Estimates, from a fitted model

# ML-estimated compression modulus [GPa]; ML-estimated enthalpy of formation from the elements [eV/atom]
MgMnO6Se2 57 -1.7
Te0.9W0.1O2 51 -1.2
NbO5 24.7 -1.6
I3Rb 6.3 -0.9
AsAuCo (space group P-62m) 145 -0.11
Co2ErGa10 97 -0.35
Co0.9Mn0.1 (space group Fm-3m) 162 -0.04
KH0.27F0.73 26.4 -2.2
Zr2.86N3.37O0.63 (space group I-43d) 225 -2.1
Li3MnO4 70 -2.1
Nd5OSc6 53 -0.58
CMn2 177 -0.11
Fe4KP12 135 -0.44
CaHfKO4 92 -3.2
Mn0.9702Ni0.0098Mg0.01Ca0.01CO3 112 -1.9
CdFe2S4 49.3 -0.60